Estimates, from a fitted model

Columns: ML-estimated band gap [electron volts]; ML-estimated Knoop hardness [GPa]
Mn$_{0.01}$Cr$_{1.99}$CoO$_4$ (Fd-3m, #227) is 2.8 11.8
MoNdO$_4$ is 1.4 7.6
KZn₂BBr₁.₈Cl₀.₂O₃ is 6.0 2.44
As$_{0.68}$P$_{0.32}$ is 0.24 2.55
Ge$_3$Ru$_{1.95}$La$_{0.05}$ (Pbcn, #60) is 0.35 7.8
Tl$_2$Te$_{0.25}$Se$_{0.75}$Cl$_6$ is 2.5 0.69
CsTi$_{0.26}$W$_{1.74}$O$_6$ is 3.3 4.84
erbium trihydride is 2.6 6.9
Mg$_{0.73}$Mn$_{0.27}$CN$_2$ is 3.9 5.1
Ba$_2$Cd$_{0.5}$Mn$_{0.5}$MoI$_6$ is 1.8 1.12
BaEr$_{0.5}$Nd$_{1.5}$Te$_4$ is 1.3 1.87
Br0.66Ge1.4La0.6O2.28 is 3.3 3.68
SnCdBa$_4$Se$_7$ is 2.1 2.30
TlCs$_2$SbCl$_6$ is 2.6 0.67
TeWO4 is 2.9 4.69
Al$_6$Ho$_4$Sr$_3$B$_6$O$_{27}$ is 6.5 10.4
CuHfCsSe$_3$ is 1.1 1.92
Ba2SmCu2.85Cd0.15O7 is 1.3 6.2
PdVLiO$_4$ is 1.6 5.9
AgZn$_2$AlO$_4$ (I-42m, #121) is 2.5 6.4
CoPrEuO$_3$ is 1.1 7.6
La4CdP2O12 is 5.1 5.6
Na1.84Li0.16CO3 is 6.1 1.76
SnCsN is 1.3 2.74
CdRb$_4$I$_6$ (P4/mnc, #128) is 4.1 0.361
CdAg$_2$Gd$_2$S$_5$ is 2.2 1.77
Ta$_{0.94}$Nb$_{0.06}$O$_2$ is 0.31 12.5
B$_2$Pb$_4$S$_{0.3}$Se$_{0.7}$O$_{10}$ is 3.5 2.74
Cu$_2$ClN is 2.0 1.69
CdTa$_{0.8}$Sc$_{1.2}$Se$_4$ is 0.9 2.37
Nd$_2$K$_2$Gd$_2$Se$_7$ is 2.3 1.94
Ga$_8$Ce$_{15}$N$_{25}$ is 2.6 11.6